Q: What does ML-HSE give for Zn8U3Te5O32 (P-1)?
A: The predicted band gap is 3.65 eV.

Task: estimate the ML-r2SCAN+rVV10 result for melt-quenched amorphous P2O5-Al2O3-SiO2-GeO2 (molar ratio 56.9:15.5:13.8:13.8) (remark: a learned potential made the glass).
Answer: Young's modulus 56 GPa